Output of a DFT surrogate for possibly hypothetical materials (not simulated directly):

Ni (111) deposited on LaGaO₃ (010) by ML-r2SCAN+rVV10 with HSE06 band edges => electron barrier 2.88 eV
TiN(001) on SnO2-ended BaSnO3(001) (cubic perovskite structure) by ML-r2SCAN+rVV10 with HSE06 band edges => electron barrier -0.70 eV
Pd (111) deposited on ZrO2-terminated BaZrO₃ (001) by ML-r2SCAN+rVV10 with HSE06 band edges => electron barrier 2.37 eV
Fe (110) deposited on tetragonal zirconia-structured HfO₂ (001) by ML-r2SCAN+rVV10 with HSE06 band edges => electron barrier 1.85 eV
Au (111) deposited on ScPO₄ (100) by ML-r2SCAN+rVV10 with HSE06 band edges => electron barrier 2.59 eV
Pb(111) on MgSiN2(100) (β-NaFeO2 structure) by ML-r2SCAN+rVV10 with HSE06 band edges => electron barrier 3.25 eV
Cd (0001) deposited on NaTaO₃ (010) by ML-r2SCAN+rVV10 with HSE06 band edges => electron barrier 0.46 eV
Os (0001) deposited on corundum-structured Ga₂O₃ (0001) by ML-r2SCAN+rVV10 with HSE06 band edges => electron barrier 1.99 eV
TiN (001) deposited on MgWO₄ (1̄11) by ML-r2SCAN+rVV10 with HSE06 band edges => electron barrier 0.43 eV
Pd (001) deposited on AlPO₄ (101̄2) by ML-r2SCAN+rVV10 with HSE06 band edges => electron barrier 3.34 eV
W(110) on MgWO4(010) (wolframite structure) by ML-r2SCAN+rVV10 with HSE06 band edges => electron barrier 0.48 eV
CuZn (110) deposited on Sc₂Si₂O₇ (110) by ML-r2SCAN+rVV10 with HSE06 band edges => electron barrier 1.94 eV